Surrogate-model predictions

crystal; symmetry; case; method; remark; result
monoclinic zirconium dioxide; #14; yttrium at the zirconium position complexed with selenium at the oxygen position; estimated HSE06 hybrid DFT; shallow levels aren't counted; E(+1/−1) - E_VBM 1.94 eV
GaN (gallium nitride); -; interstitial gallium complexed with cobalt in an interstitial position; surrogate HSE06 hybrid DFT; shallow levels aren't counted; E(+2/+1) - E_VBM 2.85 eV
beta-gallium(III) oxide; #12; yttrium at the gallium position complexed with carbon at the oxygen position; ML-estimated HSE06 hybrid DFT; shallow levels aren't counted; E(+3/+2) - E_VBM 2.27 eV
orthorhombic Si₂N₂O (disilicon dinitride oxide); #36; zirconium at the silicon position complexed with a nitrogen-on-silicon antisite; estimated HSE06 hybrid DFT; shallow levels aren't counted; E(+1/0) - E_VBM 2.12 eV
4H-silicon carbide; -; silicon-on-carbon antisite complexed with silver at the carbon position; ML-predicted HSE06 hybrid DFT; shallow levels aren't counted; E(+1/0) - E_VBM 1.17 eV
m-hafnia; -; interstitial oxygen complexed with lutetium at the hafnium position; estimated HSE06 hybrid DFT; shallow levels aren't counted; E(0/−1) - E_VBM 1.22 eV
zinc-blende AlAs; F-43m; In on Al's site next to interstitial Ni; ML-HSE06 hybrid DFT; shallow levels aren't counted; E(+2/+1) - E_VBM 0.22 eV
AlN (aluminum nitride); -; silicon at the aluminum position complexed with niobium at the aluminum position; estimated HSE06 hybrid DFT; shallow levels aren't counted; E(−1/−2) - E_VBM 5.52 eV
alpha-aluminum oxide; #167; rhenium at the aluminum position complexed with an aluminum-on-oxygen antisite; estimated HSE06 hybrid DFT; shallow levels aren't counted; E(+8/+7) - E_VBM 0.32 eV
h-BN; P63/mmc; interstitial N next to interstitial vanadium (V, which isn't a vacancy); ML-HSE06 hybrid DFT; shallow levels aren't counted; E(0/−1) - E_VBM 4.09 eV
C; Fd-3m; O on C's site next to interstitial Cr; ML-HSE06 hybrid DFT; shallow levels aren't counted; E(+2/+1) - E_VBM 0.52 eV
α-quartz SiO2; P3221; As on Si's site next to B on Si's site; ML-estimated HSE06 hybrid DFT; shallow levels aren't counted; E(0/−2) - E_VBM 5.4 eV
cubic scandia; -; fluorine in an interstitial position complexed with carbon in an interstitial position; estimated HSE06 hybrid DFT; shallow levels aren't counted; E(−1/−3) - E_VBM 4.37 eV
2H-WS2; P63/mmc; Mg on W's site next to a vacancy of S; ML-HSE06 hybrid DFT; shallow levels aren't counted; E(−2/−3) - E_VBM 1.02 eV